Within ML-r²SCAN+rVV10, amorphous In47Ga35Ta18 oxide (remark: a learned potential made the glass) is found to have an energy of formation of -2.14 eV per atom.